Surrogate-model predictions

ML-predicted r²SCAN+rVV10 predicts that AlB2-type YSi2(10-10) on cubic BeSe(100) (remark: this method failed a lab check: work of separation) has a work of separation of 0.54 J/m².
ML-predicted r²SCAN+rVV10 gives a La(111) coating on Nb2O5(100) (remark: this method failed a lab check: a work of adhesion's change between two substrates) a work of separation of 2.24 J/m².